According to ML-r²SCAN+rVV10, the La3KO (110) surface (space group Pm-3m) has a workfunction of 2.62 eV.

At the ML-DFT-r2SCAN level, La7ZnFe2Au (space group Pmm2) shows a predicted bandgap of 0.00 eV.

At the ML-r²SCAN+U level, Ag3PtF8 (space group Immm) shows a formation energy from the elements of -1.39 eV atom⁻¹.

At the ML-DFT-HSE06 level, Cr3Ga2Bi2O10 (space group P-1) shows a high-frequency dielectric constant of 4.97.

According to ML-DFT-r2SCAN, non-crystalline Si–N–H (83 at.% Si, 14 at.% N and 3 at.% H, mass density 2.418 g cm⁻³) (remark: a learned potential made the glass) has a DC dielectric constant of 16.6.

According to ML-r²SCAN with HSE06 band edges, a Zr2Cu/InGaAs2(110) Schottky contact (remark: this method failed a lab check) has an electron injection barrier of -0.13 eV.

According to ML-r²SCAN+rVV10 with HSE06 band edges, antimony-site carbon (CSb) in Sr3AlSb3 (space group Cmce) (at the chemical potential limit most favorable to the defect) (remark: further charges may be stable) has a formation energy with the Fermi level at midgap of 2.54 eV.

At the ML-r²SCAN+rVV10 with HSE06 band edges level, the rhombohedral CaSnF6(01-12)/cubic hafnium oxide (110) heterojunction shows a barrier height for holes going from CaSnF6 to HfO2 of -3.91 eV.

According to ML-DFT-r2SCAN, Ba4Fe3H2Ir2O10 (space group I4mm) (remark: without LO-TO splitting) has a top zone-centre optical mode of 1785 cm⁻¹.

According to ML-DFT-HSE06, Mg2UN3 (space group C2/m) has a predicted bandgap of 2.55 eV.

According to ML-DFT-r2SCAN, K2Ti(IO3)6 (space group R-3) has a static k value of 18.5.

At the ML-DFT-r2SCAN level, amorphous SiO2/HfO2 with a mixed-oxide dipole layer (75% Sr, 25% Zr) (remark: a learned potential made the glass; this method failed a lab check; the HfO2 is largely crystalline) shows a Vth shift of -0.946 V.